README: all listed values are machine-learned estimates of what the stated method would give and should not be cited as calculations or measurements. Some random noise has been added.

Our estimated hybrid DFT (HSE06) estimate of the trap binding energy (last interstitial only, all species neutral, positive if trapped) for a single cobalt interstitial bound to a monovacancy with one Al substituted in its first shell in diamond cubic Si (Fd-3m) is 2.9 eV.
The estimated hybrid DFT (HSE06) data give the interstitial trapping energy for a single aluminum interstitial attached to the Te2V complex in Si-I (remark: all defects neutral) as about 3.75 eV.
The estimated hybrid DFT (HSE06) number for the Eb (isolated defects minus complex) for neutral defects of Nb on Ge's site next to interstitial Ag in diamond-cubic Ge (Fd-3m) is 1.9 eV.
For the overall binding energy for the B3ZnV complex in Ge (remark: all defects neutral), the estimated hybrid DFT (HSE06) value is about 1.4 eV.
The value we adopt for the estimated hybrid DFT (HSE06) binding energy of the added interstitial of the vacancy-centred ZnV cluster in diamond-cubic Ge (Fd-3m) after capturing a single palladium interstitial (remark: all defects neutral) is about 2.7 eV.
Within estimated hybrid DFT (HSE06), the binding energy (positive if they attract) (between neutral defects) for Re on Ge's site next to interstitial N in diamond-cubic Ge (Fd-3m) comes to 2.2 eV.
Note that the estimated hybrid DFT (HSE06) association energy (positive means attraction) for neutral pair from neutral constituents for Ca on Ge's site next to interstitial N in diamond-cubic Ge (Fd-3m) is about 2.1 eV.
The value we adopt for the estimated hybrid DFT (HSE06) total association energy (energy released when the vacancy and all dopants come together, all species neutral) of the Te2SeV complex in diamond cubic Si (Fd-3m) is 8.3 eV.
The estimated hybrid DFT (HSE06) value of the binding energy (positive if they attract) (between neutral defects) for a Ba–Nb defect pair (Ba_Si–Nb_Si) in Si-I is 3.6 eV.
The value we adopt for the estimated hybrid DFT (HSE06) complex binding energy (positive means attraction) for neutral defects of a Sb–C defect pair (Sb_Ge–C_i) in zinc-blende Si0.5Ge0.5 (F-43m, cubic, ordered alloy) is 1.10 eV.
As for a Hf–Ni defect pair (Hf_Ge–Ni_i) in Ge, the binding energy for neutral pair from neutral constituents (positive if bound) with estimated hybrid DFT (HSE06) comes out at about 0.46 eV.
Within estimated hybrid DFT (HSE06), the complex binding energy for neutral pair from neutral constituents (positive means attraction) for the Sr(Ge)–Wᵢ center in Ge (germanium) comes to 2.2 eV.
Modelling a substitutional La dopant neighboring a substitutional Al dopant (La_{Ge}–Al_{Ge}) in diamond-cubic germanium (Fd-3m, no. 227) with estimated hybrid DFT (HSE06), one finds that the pairing energy for neutral defects (isolated defects minus complex) is 0.5 eV.
Using estimated hybrid DFT (HSE06), we find that the E_b for neutral pair from neutral constituents (positive means attraction) for Sc on Ge's site next to interstitial Li in zinc-blende SiGe (F-43m, an ordered alloy) is 1.4 eV.
Next is the Cu_{i}-Br_{Ge} complex in zinc-blende SiGe (chemically ordered alloy), where estimated hybrid DFT (HSE06) puts the binding energy (positive if they attract) (between neutral defects) at about 1.55 eV.
When a dopant-vacancy complex of composition In3V in diamond-cubic germanium after capturing an interstitial boron atom (remark: all defects neutral) is treated with estimated hybrid DFT (HSE06), the interstitial-to-cluster binding energy is 3.7 eV.
We consider the defect in diamond-cubic Ge (Fd-3m, cubic) made by adding interstitial sodium to the dopant-decorated vacancy Al4V (remark: all defects neutral), for which the estimated hybrid DFT (HSE06) incremental interstitial binding energy is about 1.1 eV.
